Machine-learning estimates, not calculations

cubic K(110)/tetragonal AgTcO4(001) junction | ML-predicted r2SCAN+rVV10 (remark: this method failed a lab check: work of separation) | interface separation energy 1.32 J/m^2